Estimated by a model fitted to DFT

According to estimated HSE, a defect pair of B-site Mo and B-site P (Mo_{B}–P_{B}) in h-BN has a pair binding energy for Mo_{B}⁻¹ + P_{B}⁰ ⇌ (Mo_{B}-P_{B})⁻¹ (energy cost of separating the pair) of 1.51 eV.

According to ML-HSE, As on Al's site next to Ge on La's site in rhombohedral LaAlO3 in R-3c has a pair binding energy for As_{Al}⁰ + Ge_{La}⁺¹ ⇌ (As_{Al}-Ge_{La})⁺¹ (energy cost of separating the pair) of 0.65 eV.

At the ML-HSE level, Zn on Se's site next to interstitial Co in zinc-blende ZnSe in F-43m shows a pair binding energy for Zn_{Se}⁻¹ + Coᵢ⁰ ⇌ (Zn_{Se}-Coᵢ)⁻¹ (energy cost of separating the pair) of 1.29 eV.

At the ML-estimated HSE level, a vacancy of O next to interstitial C in alpha-quartz SiO2 in P3221 shows a pair binding energy for V_{O}⁰ + Cᵢ⁺¹ ⇌ (V_{O}-Cᵢ)⁺¹ (energy cost of separating the pair) of 2.08 eV.

According to ML-HSE, a defect pair of Zn-site Mg and interstitial N (Mg_{Zn}–Nᵢ) in OZn has a pair binding energy for Mg_{Zn}⁰ + Nᵢ⁺¹ ⇌ (Mg_{Zn}-Nᵢ)⁺¹ (energy cost of separating the pair) of 0.17 eV.

At the ML-estimated HSE level, W on Ga's site next to interstitial C in zinc-blende GaP in F-43m shows a pair binding energy for neutral defects (energy cost of separating the pair) of 1.74 eV.

According to surrogate HSE, interstitial Ni next to interstitial vanadium (V, which isn't a vacancy) in diamond cubic Si in Fd-3m has a pair binding energy for neutral defects (energy cost of separating the pair) of 0.42 eV.

According to surrogate HSE, a defect pair of Ti-site Ag and Ti-site P (Ag_{Ti}–P_{Ti}) in anatase O₂Ti has a pair binding energy for Fermi energy at the conduction band edge (energy cost of separating the pair) of 0.68 eV.

According to ML-HSE, a defect pair of interstitial Co and interstitial Co (Coᵢ–Coᵢ) in monoclinic HfO₂ has a pair binding energy for Coᵢ⁻¹ + Coᵢ⁰ ⇌ (Coᵢ-Coᵢ)⁻¹ (energy cost of separating the pair) of 0.55 eV.

According to ML-estimated HSE, F on P's site next to Ta on In's site in zinc-blende InP in F-43m has a pair binding energy for F_{P}⁰ + Ta_{In}⁺¹ ⇌ (F_{P}-Ta_{In})⁺¹ (energy cost of separating the pair) of 0.81 eV.

According to ML-HSE, a defect pair of O-site Se and interstitial Be (Se_{O}–Beᵢ) in bixbyite In₂O₃ in Ia-3 has a pair binding energy for Fermi energy at mid-gap (energy cost of separating the pair) of 0.06 eV.

According to estimated HSE, a defect pair of Sn-site K and Sn-site Zr (K_{Sn}–Zr_{Sn}) in α-OSn in P4/nmm has a pair binding energy for Fermi energy at the conduction band edge (energy cost of separating the pair) of -0.01 eV.

According to ML-HSE, a defect pair of Ga-site Be and Ga-site Re (Be_{Ga}–Re_{Ga}) in GaN has a pair binding energy for Be_{Ga}⁻¹ + Re_{Ga}⁺¹ ⇌ (Be_{Ga}-Re_{Ga})⁰ (energy cost of separating the pair) of 0.62 eV.

According to surrogate HSE, a defect pair of Sn-site Ba and Sn-site Sr (Ba_{Sn}–Sr_{Sn}) in tetragonal rutile O₂Sn has a pair binding energy for Ba_{Sn}⁻² + Sr_{Sn}⁻² ⇌ (Ba_{Sn}-Sr_{Sn})⁻⁴ (energy cost of separating the pair) of -1.19 eV.

According to ML-HSE, a defect pair of Y-site Mg and Y-site Si (Mg_{Y}–Si_{Y}) in cubic O₃Y₂ has a pair binding energy for Mg_{Y}⁰ + Si_{Y}⁺¹ ⇌ (Mg_{Y}-Si_{Y})⁺¹ (energy cost of separating the pair) of 0.8 eV.

At the ML-estimated HSE level, a defect pair of O-site C and interstitial Na (C_{O}–Naᵢ) in MgO shows a pair binding energy for C_{O}⁰ + Naᵢ⁺¹ ⇌ (C_{O}-Naᵢ)⁺¹ (energy cost of separating the pair) of 0.25 eV.

At the surrogate HSE level, a defect pair of Cu-site Sn and interstitial Ni (Sn_{Cu}–Niᵢ) in cuprite Cu₂O shows a pair binding energy for Fermi energy at mid-gap (energy cost of separating the pair) of 0.22 eV.

According to surrogate HSE, a defect pair of Ga-site Mg and Ga-site Y (Mg_{Ga}–Y_{Ga}) in GaInO₄Zn in P2/m (chemically ordered alloy) has a pair binding energy for Fermi energy at the valence band edge (energy cost of separating the pair) of 0.21 eV.

According to surrogate HSE, a defect pair of O-site Cl and Si-site Ga (Cl_{O}–Ga_{Si}) in zircon-type HfO₄Si has a pair binding energy for Cl_{O}⁺² + Ga_{Si}⁺¹ ⇌ (Cl_{O}-Ga_{Si})⁺³ (energy cost of separating the pair) of 1.32 eV.

At the ML-predicted HSE level, As on Si's site next to Pd on Si's site in 4H-SiC in P63mc shows a pair binding energy for As_{Si}⁺¹ + Pd_{Si}⁻¹ ⇌ (As_{Si}-Pd_{Si})⁰ (energy cost of separating the pair) of 0.44 eV.

At the ML-estimated HSE level, Mn on Ga's site next to O on As's site in zinc-blende GaAs in F-43m shows a pair binding energy for Mn_{Ga}⁰ + O_{As}⁺¹ ⇌ (Mn_{Ga}-O_{As})⁺¹ (energy cost of separating the pair) of 0.65 eV.

According to ML-predicted HSE, a defect pair of Si-site Ge and interstitial Cl (Ge_{Si}–Clᵢ) in N₂OSi₂ in Cmc2₁ has a pair binding energy for Ge_{Si}⁰ + Clᵢ⁰ ⇌ (Ge_{Si}-Clᵢ)⁰ (energy cost of separating the pair) of 0.31 eV.

According to ML-predicted HSE, Be on Al's site next to I on O's site in theta-Al2O3 in C2/m has a pair binding energy for Fermi energy at mid-gap (energy cost of separating the pair) of 1.79 eV.

According to ML-estimated HSE, Ga on Hf's site next to K on Zr's site in HfZrO4 in Pc (an ordered alloy) has a pair binding energy for Ga_{Hf}⁻¹ + K_{Zr}⁻³ ⇌ (Ga_{Hf}-K_{Zr})⁻⁴ (energy cost of separating the pair) of 0.09 eV.

At the ML-predicted HSE level, Lu on Ge's site next to Se on Ge's site in diamond-cubic Ge in Fd-3m shows a pair binding energy for Lu_{Ge}⁻¹ + Se_{Ge}⁺² ⇌ (Lu_{Ge}-Se_{Ge})⁺¹ (energy cost of separating the pair) of 1.32 eV.

At the ML-estimated HSE level, Y on Mo's site next to interstitial Fe in 2H-MoS2 in P63/mmc shows a pair binding energy for neutral defects (energy cost of separating the pair) of 2.71 eV.

At the ML-estimated HSE level, a defect pair of Al-site B and the Al self-interstitial (B_{Al}–Alᵢ) in AlN shows a pair binding energy for B_{Al}⁰ + Alᵢ⁻¹ ⇌ (B_{Al}-Alᵢ)⁻¹ (energy cost of separating the pair) of 2.61 eV.

According to ML-estimated HSE, a defect pair of O-site Cl and Ga-site Mo (Cl_{O}–Mo_{Ga}) in beta-Ga₂O₃ has a pair binding energy for Cl_{O}⁺¹ + Mo_{Ga}⁰ ⇌ (Cl_{O}-Mo_{Ga})⁺¹ (energy cost of separating the pair) of 0.02 eV.

At the ML-HSE level, a defect pair of Si-site Hf and interstitial Be (Hf_{Si}–Beᵢ) in β-N₄Si₃ shows a pair binding energy for neutral defects (energy cost of separating the pair) of 1.09 eV.

According to ML-predicted HSE, a defect pair of Te-site F and a Te vacancy (F_{Te}–V_{Te}) in CdTe has a pair binding energy for neutral defects (energy cost of separating the pair) of 0.51 eV.

According to ML-HSE, F on O's site next to Fe on Sc's site in cubic Sc2O3 in Ia-3 has a pair binding energy for F_{O}⁺¹ + Fe_{Sc}⁺¹ ⇌ (F_{O}-Fe_{Sc})⁺² (energy cost of separating the pair) of -0.13 eV.

According to estimated HSE, a defect pair of Ge-site Al and interstitial Ni (Al_{Ge}–Niᵢ) in argutite (GeO₂) has a pair binding energy for Al_{Ge}⁻¹ + Niᵢ⁺² ⇌ (Al_{Ge}-Niᵢ)⁺¹ (energy cost of separating the pair) of 1.12 eV.